Surrogate-model predictions for known or invented materials

Crystal & Space group & System & Method & Remark & Transition level ε(0/-1) measured from the VBM [eV] \\
\hline
Mg6GeO8 & Fm-3m & Cu on Mg's site & ML-hybrid DFT (HSE06) & further charges may be stable & 3.88 \\
Na2LiY3Se6 & C2/m & Li on Y's site & ML-hybrid DFT (HSE06) & further charges may be stable & 0.35 \\
Ba4Mo3S7 & Fm-3m & S vacancy & ML-r²SCAN+rVV10 with HSE06 band edges & further charges may be stable & 1.63 \\
CdCu$_{2}$GeTe$_{2}$Se$_{2}$ & C2, No. 5 & Sb$_{Te}$ defect & ML-r²SCAN+rVV10 with HSE06 band edges & further charges may be stable & 0.14 \\
CZSiS (Cu$_{2}$ZnSiS$_{4}$) & Pc, No. 7 & Li$_{Zn}$ defect & ML-hybrid DFT (HSE06) & further charges may be stable & 0.15 \\
Sc$_{3}$YO$_{6}$ & Ia$\bar{3}$, No. 206 & Mg$_{Y}$ defect & ML-DD-RSH-CAM & further charges may be stable & 1.83 \\
WS2 & R3m & Cl on S's site & ML-hybrid DFT (HSE06) & further charges may be stable & 1.51 \\
europium trifluoride (EuF$_{3}$) & Pm$\bar{3}$m, No. 221 & F$_{i}$ defect & ML-r²SCAN with HSE06 band edges & further charges may be stable & 2.09 \\
SrTe & Fm-3m & F on Te's site & ML-DD-RSH-CAM & further charges may be stable & 3.00 \\
K2ZrTe3 & C2/m & interstitial K & ML-hybrid DFT (HSE06) & further charges may be stable & 1.56 \\
ordered CdSe$_{0.5}$S$_{0.5}$ & P$\bar{4}$m2, No. 115 & N$_{Se}$ defect & ML-hybrid DFT (HSE06) & further charges may be stable & 0.39 \\
Ga$_{2}$Mn$_{3}$O$_{8}$ & C2/m, No. 12 & C$_{O}$ defect & ML-hybrid DFT (HSE06) & further charges may be stable & 1.66 \\
PdDyP & F$\bar{4}$3m, No. 216 & V$_{Dy}$ defect & ML-hybrid DFT (HSE06) & further charges may be stable; 4f levels left out & 0.04 \\
CdCs$_{2}$GeTe$_{4}$ & I$\bar{4}$2m, No. 121 & Sb$_{Te}$ defect & ML-hybrid DFT (HSE06) & further charges may be stable & 0.97 \\
copper gallium disulfide (CuGaS$_{2}$) & P$\bar{4}$m2, No. 115 & Ni$_{Cu}$ defect & ML-r²SCAN with HSE06 band edges & further charges may be stable & 1.76 \\
CrMnK$_{3}$O$_{8}$ & R3m, No. 160 & V$_{Mn}$ defect & ML-r²SCAN with HSE06 band edges & further charges may be stable & 2.32 \\
ordered Hg$_{0.5}$Cd$_{0.5}$O & R$\bar{3}$m, No. 166 & Cl$_{O}$ defect & ML-hybrid DFT (HSE06) & further charges may be stable & 2.01 \\
tantalum trisulphide (TaS$_{3}$) & P2$_{1}$/c, No. 14 & As$_{S}$ defect & ML-r²SCAN+rVV10 with HSE06 band edges & further charges may be stable & 0.83 \\
aluminium sulphide (Al$_{2}$S$_{3}$) & Cc, No. 9 & Al$_{S}$ defect & ML-r²SCAN with HSE06 band edges & further charges may be stable & 2.75 \\
Al2BiSb & I-42d & Te on Sb's site & ML-hybrid DFT (HSE06) & further charges may be stable & 1.39 \\
Ca2V2O7 & C2/m & Ni on V's site & ML-hybrid DFT (HSE06) & further charges may be stable & 1.88 \\
magnesium silicon diphosphide (MgSiP$_{2}$) & Pna2$_{1}$, No. 33 & C$_{P}$ defect & ML-hybrid DFT (HSE06) & further charges may be stable & 0.33 \\
yttrium orthophosphate (YPO$_{4}$) & I4$_{1}$/amd, No. 141 & P$_{i}$ defect & ML-hybrid DFT (HSE06) & further charges may be stable & 4.89 \\
Mg2CdS3 & Cmc21 & Ni on Mg's site & ML-r²SCAN+rVV10 with HSE06 band edges & further charges may be stable & 2.99 \\
Bi$_{2}$PbAl$_{9}$Sb$_{7}$Te & R3m, No. 160 & Si$_{Te}$ defect & ML-DD-RSH-CAM & further charges may be stable & 0.10 \\
DyOI & R$\bar{3}$m, No. 166 & V$_{I}$ defect & ML-r²SCAN with HSE06 band edges & further charges may be stable; 4f levels left out & 3.44 \\
GeTeS & P2$_{1}$/c, No. 14 & P$_{S}$ defect & ML-hybrid DFT (HSE06) & further charges may be stable & 0.89 \\
BiLiS$_{2}$ & P3m1, No. 156 & Fe$_{Li}$ defect & ML-r²SCAN with HSE06 band edges & further charges may be stable & 2.18 \\
C$_{7}$H$_{7}$N$_{3}$O$_{2}$ & Pc, No. 7 & V$_{N}$ defect & ML-hybrid DFT (HSE06) & further charges may be stable & 2.76 \\
Mg3WN4 & Pmn21 & Hf on Mg's site & ML-hybrid DFT (HSE06) & further charges may be stable & 4.38 \\
zinc metaphosphate (ZnP$_{2}$O$_{6}$) & C2/c, No. 15 & V$_{O}$ defect & ML-hybrid DFT (HSE06) & further charges may be stable & 5.55 \\
Sr2MgBiAs & Cmc21 & Sr vacancy & ML-r²SCAN+rVV10 with HSE06 band edges & further charges may be stable & 0.07 \\